ML estimates for materials that may not exist:

ML-r2SCAN with HSE06 band edges gives the GdSi/GaN (0001) interface (remark: this method failed a lab check; 4f levels left out) an n-type SBH of 0.49 eV.
ML-r2SCAN gives amorphous TiO1.479N0.347 (remark: a learned potential made the glass) a zero-frequency dielectric constant of 34.9.
ML-HSE06 + SOC gives the junction between Al0.5Ga0.5As0.8125Sb0.1875 and Al0.25Ga0.75As0.4375P0.5625, pseudomorphic on GaAs(001) (remark: this method failed a lab check) a barrier height for electrons going from the first layer to the second layer of -0.11 eV.
ML-r2SCAN predicts that Au2Rh10Sb3Zn5 (space group Fmmm, #69) has a bulk elastic modulus of 191 GPa.
ML-r2SCAN with HSE06 band edges gives a nitrogen atom occupying an oxygen lattice site (N(O)) in GaLa3O6 (space group Cmc2_1, #36) (in the growth environment that most promotes this defect) (remark: further charges may be stable) a defect formation energy at mid-gap of 1.83 eV.
ML-HSE06 predicts that As2S2Sn (space group R-3m, #166) has a predicted Eg of 0.05 eV.
ML-r2SCAN gives Cu7O6 (space group P2/m) a hole effective mass mh* of 2.52 m₀.
ML-r2SCAN+rVV10 gives a (0001)-oriented surface of As2Ra3S8 (space group P-3m1, #164) an IP of 4.60 eV.